Rough figures, taken from calculations and perturbed at random.

If approximate r2SCAN meta-GGA is used for S migration by the vacancy mechanism in HfO2 (P21/c, monoclinic, on O's site, paired with a vacancy of O, charge 0), the resulting three-dimensional diffusion barrier (upper limit) is about 2.82 eV.
Evaluating the three-dimensional diffusion barrier (upper limit) for Vac$_{\mathrm{Si}}$-mediated Sb$_{\mathrm{Si}}$ diffusion in 4H-SiC (P6$_3$mc, hexagonal, q = -2, unpaired electrons: 1) with approximate r2SCAN meta-GGA gives 4.1 eV.
According to approximate r2SCAN meta-GGA, the three-dimensional diffusion barrier (upper limit) for Ta$_{\mathrm{i}}$ migration in orthorhombic YF$_3$ (Pnma, orthorhombic, q = +2, unpaired electrons: 1) equals 1.56 eV.
Method: approximate r2SCAN meta-GGA; property: upper bound on the migration barrier in the (0 1 0) plane; structure: In$_{\mathrm{i}}$ migration in polar orthorhombic HfO$_2$ (Pca2$_1$, orthorhombic, q = +3) (remark: r2SCAN's barrier changed by +0.53 eV from the smaller supercell to the larger, so it may not be converged in the cell's size); value: 2.17 eV.
Going by approximate r2SCAN meta-GGA, the three-dimensional diffusion barrier (upper limit) for O$_{\mathrm{i}}$ migration in 4H-SiC (P6$_3$mc, hexagonal, q = -2) should be 3.36 eV.
For a system consisting of S migration by the interstitial mechanism in LiTaO3 (R3c, rhombohedral, charge -2) (remark: In r2SCAN a form with the displaced host atom further from the guest, or the host further rearranged, lies up to 0.3 eV below the lowest compact form; The lowest form's or the saddle's largest moves, in the smaller cell and then in HSE06, add up to over 0.8 Å, so HSE06's value is less sure), the approximate r2SCAN meta-GGA three-dimensional diffusion barrier (upper limit) is about 1.16 eV.
The short answer is that the approximate r2SCAN meta-GGA three-dimensional diffusion barrier (upper limit) for Cl migration by the interstitial mechanism in SnO2 (P42/mnm, rutile, charge +1) is 1.3 eV.
